Q: What does ML-HSE06 give for a-Si-Mg-O (cation ratio Si:Mg = 88:12) (remark: a learned potential made the glass)?
A: The estimated bandgap energy with band tails included is 5.84 eV.

Q: What does ML-HSE06 give for amorphous magnesium aluminum tantalum oxide (Mg<sub>0.49</sub>Al<sub>0.38</sub>Ta<sub>0.13</sub>O<sub>1.385</sub>) (remark: a learned potential made the glass)?
A: The estimated bandgap energy with band tails included is 5.03 eV.

Q: What does ML-HSE06 give for a-TaSiON (22.7 at.% Ta, 11.2 at.% Si, 40.3 at.% O and 25.8 at.% N) (remark: a learned potential made the glass)?
A: The estimated bandgap energy with band tails included is 3.16 eV.

Q: What does ML-HSE06 give for a-Si-Ga-Se (35 at.% Ga and 21 at.% Se, balance Si) (remark: a learned potential made the glass)?
A: The estimated E<sub>g</sub> (without band tails) is 2.07 eV.

Q: What does ML-HSE06 give for a-Si-Al-Sc-O (cation ratio Si:Al:Sc = 90:8:2) (remark: a learned potential made the glass)?
A: The estimated bandgap energy with band tails included is 6.23 eV.

Task: estimate the ML-HSE06 result for amorphous B0.56Sc0.44OxNy (N/(N+O) = 0.4) (remark: a learned potential made the glass).
Answer: estimated bandgap energy with band tails included 3.98 eV

Q: What does ML-HSE06 give for amorphous Si90Rh10 oxide (remark: a learned potential made the glass)?
A: The estimated bandgap energy with band tails included is 5.41 eV.

Task: estimate the ML-HSE06 result for a-SiLaTaON (14.8 at.% Si, 10.6 at.% La, 9.9 at.% Ta, 54.4 at.% O and 10.4 at.% N) (remark: a learned potential made the glass).
Answer: estimated bandgap energy with band tails included 4.25 eV

Task: estimate the ML-r2SCAN+D3 result for amorphous Ge15Si15Te70 (remark: a learned potential made the glass).
Answer: estimated E<sub>g</sub> (without band tails) 1.05 eV

Q: What does ML-r2SCAN+D3 give for a-N-Sb-Al (13 at.% Sb and 10 at.% Al, balance N) (remark: a learned potential made the glass)?
A: The estimated E<sub>g</sub> (without band tails) is 2.30 eV.

Q: What does ML-HSE06 give for amorphous titanium indium silicon oxide (Ti<sub>0.56</sub>In<sub>0.29</sub>Si<sub>0.15</sub>O<sub>1.855</sub>) (remark: a learned potential made the glass)?
A: The estimated bandgap energy with band tails included is 4.09 eV.

Task: estimate the ML-r2SCAN+D3 result for amorphous Ge34S66 (remark: a learned potential made the glass).
Answer: estimated E<sub>g</sub> (without band tails) 2.30 eV

Q: What does ML-r2SCAN+D3 give for a-S-Ge-Se-Ga-As (23 at.% Ge, 20 at.% Se, 14 at.% Ga and 12 at.% As, balance S) (remark: a learned potential made the glass)?
A: The estimated E<sub>g</sub> (without band tails) is 1.73 eV.

Q: What does ML-HSE06 give for a-Ga-Se-S (43 at.% Se and 12 at.% S, balance Ga) (remark: a learned potential made the glass)?
A: The estimated E<sub>g</sub> (without band tails) is 2.70 eV.

Task: estimate the ML-HSE06 result for amorphous Ti80Y10Si8Sc2 oxide (remark: a learned potential made the glass).
Answer: estimated bandgap energy with band tails included 3.95 eV

Q: What does ML-r2SCAN+D3 give for a-S-Te-Sb (12 at.% Te and 11 at.% Sb, balance S) (remark: a learned potential made the glass)?
A: The estimated E<sub>g</sub> (without band tails) is 1.42 eV.

Task: estimate the ML-r²SCAN result for amorphous Sb52Ta26Sr22 oxide (remark: a learned potential made the glass).
Answer: estimated bandgap energy with band tails included 3.15 eV

Task: estimate the ML-r²SCAN result for amorphous silicon tantalum yttrium oxide (Si<sub>0.61</sub>Ta<sub>0.29</sub>Y<sub>0.1</sub>O<sub>2.095</sub>) (remark: a learned potential made the glass).
Answer: estimated bandgap energy with band tails included 4.02 eV

Task: estimate the ML-r²SCAN result for amorphous aluminum silicon yttrium oxide (Al<sub>0.45</sub>Si<sub>0.32</sub>Y<sub>0.23</sub>O<sub>1.66</sub>) (remark: a learned potential made the glass).
Answer: estimated bandgap energy with band tails included 4.50 eV

Task: estimate the ML-HSE06 result for amorphous Ge40Ga12Te32Se16 (remark: a learned potential made the glass).
Answer: estimated E<sub>g</sub> (without band tails) 1.48 eV

Task: estimate the ML-r²SCAN result for a-Si-Mg-O (cation ratio Si:Mg = 98:2) (remark: a learned potential made the glass).
Answer: estimated bandgap energy with band tails included 5.13 eV

Task: estimate the ML-r²SCAN result for amorphous Sr63La29As8 oxide (remark: a learned potential made the glass).
Answer: estimated bandgap energy with band tails included 3.04 eV

Task: estimate the ML-HSE06 result for amorphous As49La32Al19 oxide (remark: a learned potential made the glass).
Answer: estimated bandgap energy with band tails included 5.05 eV

Q: What does ML-r²SCAN give for a-SiSrYON (32.4 at.% Si, 2.2 at.% Sr, 1.4 at.% Y, 53.8 at.% O and 10.2 at.% N) (remark: a learned potential made the glass)?
A: The estimated bandgap energy with band tails included is 3.78 eV.